Surrogate-model predictions

ML-estimated HSE06 run on zincblende SiGe (F-43m, No. 216), complex formed by the K interstitial and Ga substituting for Ge (K_{i}–Ga_{Ge}), alloy with ordered site occupancy finished: binding energy (positive if they attract) (Fermi level at mid-gap) = 0.49 eV
ML-predicted HSE06 run on hexagonal La2O3 (P-3m1), Al on La's site next to O on La's site finished: binding energy (positive if they attract) (Al_La(+1) + O_La(+2) → Al_La–O_La(+3)) = 0.73 eV
estimated HSE06 run on alpha-quartz silicon(IV) oxide (P3221, No. 154), complex formed by Ge substituting for Si and Fe substituting for Si (Ge_{Si}–Fe_{Si}) finished: binding energy (positive if they attract) (Fe_Si(+1) + Ge_Si(0) → Fe_Si–Ge_Si(+1)) = 0.03 eV
ML-estimated HSE06 run on 2H-WS2 (P63/mmc), C on S's site next to Na on W's site finished: binding energy (positive if they attract) (between neutral defects) = 1.62 eV